crystal; functional; remark; n-type SBH [eV]
Pd5In3 on c-BN(001); ML-r2SCAN with HSE06 band edges; this method failed a lab check; 3.38
3C-SiC(110) contacted by CuAl; ML-r2SCAN with HSE06 band edges; this method failed a lab check; 0.73